## Pnma MoO3(100) on P4mm BaTiO3(110)
ML-r2SCAN+rVV10 with HSE06 band edges results
VBO (MoO3 − BaTiO3): -2.26 eV

## monoclinic Mg3Li4Si2N6 (20-1) surface [C2/m, No. 12]
ML-r²SCAN results
VBM depth below vacuum: 3.50 eV

## orthorhombic Pd2Ga4ErTb (001) surface [Cmcm, No. 63]
ML-r²SCAN results
surface energy σ: 1.34 J/m^2

## rhombohedral VZnNaO4 (0001) surface [R-3, No. 148]
ML-r2SCAN+U results
VBM depth below vacuum: 6.34 eV

## rhombohedral Si2B3O6N [R32, No. 155]
ML-r²SCAN results
predicted electronic band gap: 5.26 eV

## Hf0.68La0.17Y0.15O1.25N0.39 glass
ML-r2SCAN+rVV10 results
remark: a learned potential made the glass
density (d): 8.38 g/cm^3

## hexagonal Sr3Dy (0001) surface [P63/mmc, No. 194]
ML-RPBE results
RPBE-calculated hydrogen adsorption energy ΔE_H*: -0.73 eV

## orthorhombic Ga3Nb3S3F10 [Pnnm, No. 58]
ML-r2SCAN+rVV10 results
heat of formation: -2.41 eV per atom